Estimates for ideal, clean interfaces

Pm-3m ZrRh3(110) on P21/m V2O5(001)
functional: ML-estimated r2SCAN+rVV10
remark: this method failed a lab check: work of separation
ideal work of separation (W_sep): 2.54 J m-2

R-3c Ga2O3(01-12)/Pbca HfO2(010) interface
functional: ML-estimated r2SCAN+rVV10
ideal work of separation (W_sep): 3.02 J m-2

Fm-3m ScS(100)/Fd-3m Ca2Ta2O7(100) interface
functional: ML-estimated r2SCAN+rVV10
remark: this method failed a lab check: work of separation
ideal work of separation (W_sep): 0.68 J m-2

Cmmm Ta5B6(010)/Fm-3m RbI(100) interface
functional: ML-estimated r2SCAN+rVV10
remark: this method failed a lab check: work of separation
ideal work of separation (W_sep): 0.41 J m-2

Pnnm RuSb2(010) on I-42d AgInSe2(101)
functional: ML-estimated r2SCAN+rVV10
ideal work of separation (W_sep): 0.93 J m-2

Pm-3m LaSn3(100)/Pm-3m Ti3AlC(100) interface
functional: ML-estimated r2SCAN+rVV10
ideal work of separation (W_sep): 2.31 J m-2

Pm-3m RuAl(100)/R-3c AlF3(01-12) interface
functional: ML-estimated r2SCAN+rVV10
remark: this method failed a lab check: work of separation
ideal work of separation (W_sep): 0.56 J m-2

P4/nmm BaZrN2(001)/Pm-3m RbMnF3(100) interface
functional: ML-estimated r2SCAN+rVV10
ideal work of separation (W_sep): 2.08 J m-2